At the ML-r2SCAN level, hafnium silicon lead tungsten oxide glass (Hf0.4Si0.34Pb0.21W0.05O1.84) (remark: a learned potential made the glass) shows a static dielectric constant of 12.

According to ML-r2SCAN, phosphorus tin lanthanum oxide glass (P0.51Sn0.42La0.07O2.22) (remark: a learned potential made the glass) has a static dielectric constant of 9.

According to ML-r2SCAN, amorphous Zn49Si32Mg19 oxide (remark: a learned potential made the glass) has a static dielectric constant of 9.

According to ML-r2SCAN, amorphous Ge38Sb32Se23S7 (remark: a learned potential made the glass) has a static dielectric constant of 28.